# Learned estimates of DFT results for real and hypothetical materials (not simulated directly)

W2B(001) [I4/mcm]/Si3N4(10-10) [P6_3/m] interface by ML-r²SCAN+rVV10 with HSE06 band edges (remark: this method failed a lab check) → E_c − E_F at the interface 3.31 eV
LaCu2(10-11) [P6/mmm]/BN(110) [F-43m] interface by ML-r²SCAN+rVV10 with HSE06 band edges (remark: this method failed a lab check) → E_c − E_F at the interface 2.54 eV
Pm-3m ThTe(110) on Pa-3 MgTe2(100) by ML-r²SCAN+rVV10 with HSE06 band edges (remark: this method failed a lab check) → E_c − E_F at the interface 0.70 eV
MgAu(110) [Pm-3m]/AlGa3N4(010) [Cm] [wurtzite (11-20)] interface by ML-r²SCAN+rVV10 with HSE06 band edges (remark: this method failed a lab check) → E_c − E_F at the interface 1.66 eV
P4/mmm CoPt(001) on P213 FeSi(110) by ML-r²SCAN+rVV10 with HSE06 band edges (remark: this method failed a lab check) → E_c − E_F at the interface 0.83 eV
MoSi2(101) [I4/mmm]/BaTiO3(100) [Amm2] interface by ML-r²SCAN+rVV10 with HSE06 band edges (remark: this method failed a lab check) → E_c − E_F at the interface 0.27 eV
Ni(100) [Fm-3m]/AlInP2(100) [P-4m2] [zincblende (110)] interface by ML-r²SCAN+rVV10 with HSE06 band edges (remark: this method failed a lab check) → E_c − E_F at the interface 0.95 eV
Hf(10-11) [P6_3/mmc]/Li3Sb(111) [Fm-3m] interface by ML-r²SCAN+rVV10 with HSE06 band edges (remark: this method failed a lab check) → E_c − E_F at the interface 0.22 eV